# Predictions of a model fitted to DFT for materials that may not exist (not first-principles results)

WIrB4 (P-6m2); ML-r2SCAN meta-GGA; elastic constant C11: 525 GPa
iridium(IV) iodide (IrI4) (P2_1/m); ML-r2SCAN meta-GGA; vib. free energy (1000 K): -547 meV per atom
LaBiAl2O6 (Cmc2_1); ML-DD-r2SCANH with spin-orbit coupling; smallest vertical gap relative to the band gap Eg, both from DD-r2SCANH: 0.105 eV
YNbO4 (I41/a); ML-r2SCAN meta-GGA; electronic polarizability αe: 9.6 Å³ per formula unit
SrH(OH) (P2_1/m), at 300 K; ML-r2SCAN meta-GGA; CV per unit volume: 2.05 MJ/(m³ K)
Mn3GaN3 (I-4m2); ML-r2SCAN+rVV10; FM stabilisation energy against the most favourable competing order: -339 meV per magnetic atom
Ra3Ni2O7 (I4/mmm); ML-r2SCAN meta-GGA; cohesive energy per atom: 4.59 eV/atom
FrBaSb (Pnma); ML-r2SCAN+rVV10; shear wave velocity: 1.23 km/s